Rough figures, taken from calculations and perturbed at random

## wurtzite GaN (P63mc), Mg on Ga's site next to interstitial F
approximate DFT-HSE06 results
remark: Mg_Ga–F_i can rearrange into a lower defect; F_i can rearrange into a lower defect
pair binding energy (positive if bound) for (Mg_{Ga}–Fᵢ)[-] from Mg_{Ga}[-] + Fᵢ[0]: 0.14 eV

## ferroelectric orthorhombic hafnium(IV) oxide, O–Si complex (Oᵢ–Si_{Hf})
approximate DFT-HSE06 results
pair binding energy (positive if bound) for (Si_{Hf}–Oᵢ)[0] from Si_{Hf}[0] + Oᵢ[0]: 0.72 eV

## sapphire (aluminum(III) oxide), H–C complex (Hᵢ–C_{O})
approximate DFT-HSE06 results
pair binding energy (positive if bound) for neutral defects: 5.17 eV